Estimates for ideal, clean interfaces

Calculations on P6/mmm NdGa2(10-11) on Pmc21 AlInN2(100) [wurtzite (11-20)] with surrogate r²SCAN+rVV10 (remark: this method failed a lab check: work of separation) yield a separation work of 2.23 J/m².

Calculations on cubic SrTiO3 (110) grown on hexagonal LiO (11-20) with surrogate r²SCAN+rVV10 yield a separation work of 1.85 J/m².

Calculations on hexagonal MgMoN2 (0001) grown on orthorhombic CdP2 (110) with surrogate r²SCAN+rVV10 yield a separation work of 1.64 J/m².

Calculations on orthorhombic BaPd (111) grown on orthorhombic Pd3S (110) with surrogate r²SCAN+rVV10 yield a separation work of 2.38 J/m².

Calculations on Ni (001) deposited on baddeleyite-type HfO2 (111) with surrogate r²SCAN+rVV10 (remark: this method failed a lab check: a work of adhesion's change between two substrates) yield an ideal work of separation (W_sep) of 1.66 J/m².

With surrogate r²SCAN+rVV10, we obtain for cubic Mo (111) grown on orthorhombic La3TaO7 (110) (remark: this method failed a lab check: work of separation) a separation work of 1.85 J/m².

With surrogate r²SCAN+rVV10, we obtain for cubic Fe4N (100) grown on cubic HoS (100) a separation work of 2.54 J/m².

Calculations on TiSi2 (001) [Fddd] grown on cubic FeRh (111) with surrogate r²SCAN+rVV10 yield a separation work of 3.59 J/m².

Calculations on Pm-3m TmMg(100) on P-3m1 HfSe2(0001) with surrogate r²SCAN+rVV10 (remark: this method failed a lab check: work of separation) yield a separation work of 1.84 J/m².

With surrogate r²SCAN+rVV10, we obtain for tetragonal Co2B (110) grown on trigonal Ni2In3 (10-10) a separation work of 3.25 J/m².

Calculations on cubic Cu (100) grown on cubic ScNi2 (100) with surrogate r²SCAN+rVV10 yield a separation work of 3.81 J/m².

Calculations on cubic Pt (111) grown on hexagonal CdBr2 (0001) [4H polytype] with surrogate r²SCAN+rVV10 (remark: this method failed a lab check: work of separation) yield a separation work of 0.46 J/m².

With surrogate r²SCAN+rVV10, we obtain for tetragonal Ta4N5 (001) grown on tetragonal Zr9S2 (001) a separation work of 3.34 J/m².

With surrogate r²SCAN+rVV10, we obtain for cubic RbAu (110) grown on tetragonal GeO2 (110) a separation work of 0.66 J/m².

Calculations on cubic Nb (111) grown on cubic HfC (100) with surrogate r²SCAN+rVV10 yield a separation work of 3.38 J/m².

With surrogate r²SCAN+rVV10, we obtain for cubic LaS (100) grown on rhombohedral Ba2BiSbO6 (11-20) (remark: this method failed a lab check: work of separation) a separation work of 1.94 J/m².